Approximate values from a learned model for known or invented materials (not calculations):

crystal; space group; case; theory; remark; result
MgGa2GeP4; #121; Ge diffusing interstitially, ion charge: 2, path: the easiest; ML-HSE06 on a learned potential's paths; -; migration barrier 0.8 eV
ZrC (100)/single-layer SnS junction; -; -; ML-r2SCAN+rVV10; -; unrelaxed work of separation 0.9 J/m²
YPdBi; F-43m; interstitial H; ML-r2SCAN with HSE06 band edges; further charges may be stable; transition level above valence band (0/-1) 0.0 eV
film of YCuS2 (101) on CuSbS2 (001); -; -; ML-r2SCAN+rVV10 with HSE06 band edges; -; valence offset (film less substrate) -0.2 eV
Be3Tl deposited on HfSiO4; -; -; ML-r²SCAN; a learned potential made the glass; unrelaxed work of separation 1.4 J/m²
a-AlTeTiOx (Al:Te:Ti = 59:33:8); -; -; ML-r²SCAN; a learned potential made the glass; static dielectric constant 12
a-MgAlSiTaOx (Mg:Al:Si:Ta = 45:32:13:10); -; -; ML-r²SCAN; a learned potential made the glass; formation energy -3.0 eV/atom
Ti2Ni2InBi; #122; Cr dopant on a Ti site; ML-r2SCAN with HSE06 band edges; further charges may be stable; transition level above valence band (0/-1) 0.4 eV
film of Cu (001) on SrF2 (111) (fluorite structure); -; -; ML-r2SCAN+rVV10 with HSE06 band edges; -; electron barrier 3.4 eV
LaZn4/Ge (110); -; -; ML-r2SCAN with HSE06 band edges; this method failed a lab check; electron barrier 0.5 eV
amorphous hafnium aluminum titanium oxide (Al/(Hf+Al+Ti) = 0.08, Ti/(Hf+Al+Ti) = 0.07); -; -; ML-r2SCAN+rVV10; a learned potential made the glass; Young's modulus 150 GPa
Al2Ga2GeTe7As8; #2; antisite As on the Al sublattice; ML-DD-RSH-CAM; further charges may be stable; transition level above valence band (+1/0) 0.4 eV
P2S5; #15; -; ML-r²SCAN; -; mean linear thermal expansion at 300 K 22 ppm/K
ZnMgS (Zn fraction 0.625)/AlAsP (P fraction 0.625), coherently strained to (001)-oriented GaAs; -; -; ML-HSE06+SOC; this method failed a lab check; hole barrier from the first layer into the second -1.2 eV
amorphous Ga24Si35Te41; -; -; ML-r²SCAN; a learned potential made the glass; static dielectric constant 15
ZnTe/CdMgSe (Cd fraction 0.8125), coherently strained to (110)-oriented MgSe0.5625Te0.4375; -; -; ML-HSE06+SOC; this method failed a lab check; electron barrier from the first layer into the second -1.1 eV
Os2TiGe; #225; -; ML-r2SCAN+rVV10; -; predicted band gap 0.1 eV
Rb2Pb2Si2O7; #164; -; ML-r²SCAN; -; hole mass 4 m_e
BaCd2Si2O7; #63; (130) surface plane; ML-r²SCAN; -; surface energy 0.8 J/m2
LiGaF3; Pnma; -; ML-HSE06; -; electronic permittivity 2.4
TaNi2Pt; #31; -; ML-r²SCAN; -; predicted band gap 0.0 eV
Cr3Si (110)/MgB4 (001) junction; -; -; ML-r2SCAN+rVV10; this method failed a lab check; work of separation 4.2 J/m²
Sc7Si3C2; #65; -; ML-r²SCAN; -; predicted band gap 0.0 eV
Si4H4O2; #2; -; ML-r2SCAN+rVV10; -; hole mass 1.1 m_e
Ti6NiSb2; #189; (10-10) surface plane; ML-r²SCAN; -; work function 4.1 eV
a-Fe–Co–P (44 at.% Fe, 43 at.% Co and 13 at.% P); -; -; ML-r²SCAN; "a learned potential made the glass; the modulus is about 15% above a fully relaxed glass's"; Young's modulus 156 GPa
Mg3WN4; #31; Se dopant on a N site; ML-HSE06; further charges may be stable; transition level above valence band (0/-1) 4.1 eV
bct In; -; dilute limit of Al doping; ML-r²SCAN; -; heat of solution from its element 0.6 eV
Cr6Sb5Se; #12; -; ML-r²SCAN; -; formation energy -0.2 eV/atom
film of GaSb (110) on CdP2 (010); -; -; ML-r2SCAN+rVV10 with HSE06 band edges; -; valence offset (film less substrate) 0.8 eV
NaDySe2; R-3m; Sb on Se's site, in the growth that favours it most; ML-r2SCAN+rVV10 with HSE06 band edges; further charges may be stable; formation energy with Fermi level in mid gap 1.3 eV
largely disordered La on amorphous Al2O3; -; -; ML-r²SCAN; a learned potential made the glass; unrelaxed work of separation 3.7 J/m²